About these data: all values are estimated by a machine-learned model of the named method and are neither calculated nor measured. Some random noise has been added.

Evaluating the binding energy (neutral pair from neutral constituents, energy released on pairing) for the $\mathrm{Bi_{Ge}}$–$\mathrm{O_{i}}$ center in zincblende Si$_{0.5}$Ge$_{0.5}$ (atomically ordered alloy) with estimated DFT-HSE06 gives 0.6 eV.
For the Rh (001)-on-monazite-structured LaPO4 (010) interface carrying 12.8 atoms/nm² of Cr (remark: not checked against measurements), the relaxed separation energy per unit area at the estimated DFT-r2SCAN level of theory is about 0.87 J/m^2.
Density functional theory with estimated DFT-HSE06 puts the pairing energy for neutral defects (energy released on pairing) for the (S_O + Au_Zr) complex in HfZrO4 (No. 7, chemically ordered alloy) at 1.72 eV.
Our estimated DFT-HSE06 estimate of the binding energy of the complex (> 0 is attractive) for neutral pair from neutral constituents for the complex formed by a Ca-on-Zr substitution and an interstitial H atom in zircon (O₄SiZr) is 5.4 eV.
For a layer of Pt (111) on a substrate of O-terminated delafossite-structured PtCoO2 (0001) with B impurities at 4.2e14 cm⁻² sandwiched between them (remark: this method has passed no lab check, and failed one on pairs that react), the separation energy per unit area (after relaxation, impurity kept on the side that minimizes the energy) at the estimated r2SCAN+rVV10 level of theory is 3.2 J/m^2.
In the estimated DFT-r2SCAN description of Ir (111) on scheelite-structured CaWO4 (001) with Cl at a dose of 2.4e14 cm^-2 between them (remark: not checked against measurements), the relaxed separation work is about 0.06 J/m^2.
Q: What is the estimated r2SCAN+rVV10 interfacial work of separation for the interface between Pb (111) and rock salt-structured MgO (110) containing H at an areal density of 12.1 nm^-2 (remark: this method failed a lab check: a work of adhesion's change between two substrates)? A: about 0.59 J/m^2.
The estimated DFT-HSE06 functional places the association energy for neutral pair from neutral constituents (energy cost of separating the pair) for Fe on Hf's site next to W on Hf's site in monoclinic HfO2 (P21/c) at 2.0 eV.
For a system consisting of Be on Si's site next to interstitial Au in zinc-blende SiGe (F-43m, an ordered alloy), the estimated DFT-HSE06 binding energy of the complex (positive means attraction) for neutral pair from neutral constituents is about 1.5 eV.
Estimated DFT-HSE06 binding energy of the complex (neutral defects, isolated defects minus complex) for Cu on Si's site next to Li on Ge's site in zinc-blende SiGe (F-43m, an ordered alloy): 1.85 eV.
Evaluating the defect-defect binding energy for a defect pair in 1L WSe2 with substitutional Bi on the Se site next to the Ru adatom (remark: all defects neutral) with estimated DFT-HSE06 gives 2.1 eV.
Result for vanadium on Si's site next to interstitial Ni in zinc-blende SiGe (F-43m, an ordered alloy), estimated DFT-HSE06 level, complex binding energy (positive means attraction) for neutral defects: about 1.3 eV.
Evaluating the relaxed work of separation (cost per unit area of detaching the film, with the impurity on the more favourable face) for the NiAl (110)/fluorite-structured NiSi2 (110) junction incorporating O at a dose of 1.2e15 cm^-2 (remark: not checked against measurements) with estimated DFT-r2SCAN gives about 0.6 J/m^2.
The estimated DFT-HSE06 binding energy of the complex for neutral pair from neutral constituents (positive = bound) for the (Mo_Ge + Sr_Ge) complex in diamond-cubic Ge (Fd-3m, cubic) is 1.71 eV.
Modelling the Ni (001)/HfO2 (101) (tetragonal zirconia type) stack with a sheet density of 1.2e15 Cl atoms per cm² between the layers (remark: not checked against measurements) with estimated DFT-r2SCAN, one finds that the work of adhesion (energy per area to part the interface into relaxed surfaces, leaving the impurity where the energy is lower) is 0.38 J/m^2.
The table lists the estimated DFT-HSE06 neutral binding energy (referenced to the two isolated neutral defects, positive if pairing is favoured) for a defect pair in 1L MoSe2 with the Cr_Mo substitutional defect next to Mn occupying one Mo site as 0.8 eV.
